| compound | space group | functional | plasma frequency [eV] |
|---|---|---|---|
| SrMgIr₂Ga₂ | P-3m1 | ML-r²SCAN | 4.47 |
| BaLa4Ag5 | P4/mmm | ML-r²SCAN | 3.93 |